Estimates, from a fitted model

Just to confirm, the room-temperature ML-estimated atomic volume Ω of Eu3NaC2O7F3 is 12.59 Å³.

Just to confirm, the room-temperature ML-estimated atomic volume Ω of Cr3HfP (space group P-421m) is 13.95 Å³.

Just to confirm, the room-temperature ML-estimated atomic volume Ω of Ce3SbI3 is 35.9 Å³.

Just to confirm, the room-temperature ML-estimated atomic volume Ω of Ga6H6Cl2CuN4 is 14.38 Å³.

Just to confirm, the room-temperature ML-estimated atomic volume Ω of V2NiC2O10 (space group P-1) is 10.75 Å³.

Just to confirm, the room-temperature ML-estimated atomic volume Ω of C7Te2N2F5 is 15.44 Å³.

Just to confirm, the room-temperature ML-estimated atomic volume Ω of SnCuHfY3Ce12 is 32.0 Å³.

Just to confirm, the room-temperature ML-estimated atomic volume Ω of ErPrN3 is 14.79 Å³.

Just to confirm, the room-temperature ML-estimated atomic volume Ω of Y5Nd3O12 is 15.43 Å³.

Just to confirm, the room-temperature ML-estimated atomic volume Ω of Al6Ca7Rb2F34 is 13.30 Å³.

Just to confirm, the room-temperature ML-estimated atomic volume Ω of CsBS2 is 28.7 Å³.

Just to confirm, the room-temperature ML-estimated atomic volume Ω of Ni3Be3NaB3O9F4 is 9.54 Å³.